These calculated values have been blurred a little, so none is exact

We ran approximate HSE06 on Zn substituting for Al and a vacant N site side by side in wurtzite AlN (P63mc) and found that its E(-1/-2) − E_VBM is 5.51 eV.
We ran approximate HSE06 on Cu_i in charge state +2 in rhombohedral LaAlO3 (unpaired electrons: 1) and found that its activation energy for migration (in all three dimensions) is 2.12 eV.
We ran approximate HSE06 on calcium on the gallium site next to lithium in place of one gallium atom in β-Ga2O3 (remark: the host may rearrange around Ca_Ga–Li_Ga(+1)) and found that its +1/0 level, VBM-referenced is 1.19 eV.
When Ga on Al's site next to interstitial Cu in α-Al2O3 is calculated with approximate HSE06 (remark: the host may rearrange around Ga_Al–Cu_i(-1); the host may rearrange around Cu_i(-1)), the binding energy for Ga_Al(0) + Cu_i(-1) → Ga_Al–Cu_i(-1) is 1.47 eV.
We ran approximate HSE06 on F on O's site next to a vacancy of Hf in monoclinic HfO2 (remark: the host may rearrange around F_O–v_Hf(+1); the host may rearrange around v_Hf(0)) and found that its energy released by the reaction F_O(+1) + v_Hf(0) → F_O–v_Hf(+1) is -0.19 eV.
We ran approximate HSE06 on Hf on Zr's site next to N on O's site in monoclinic ZrO2 (remark: Hf_Zr–N_O(+5) may not be converged) and found that its pair binding energy at total charge +5 is 0.33 eV.